Estimates from a network trained on simulations for real and hypothetical materials (not first-principles results).

Compound, Space group, Theory, Result
Ti4CrI9Br6, P-1, ML-r2SCAN+U+rVV10, bandwidth of spin-wave excitations 24 meV
monoclinic ScAl₁₁Ge, No. 12, ML-r2SCAN, D_calc 3.1 g/cc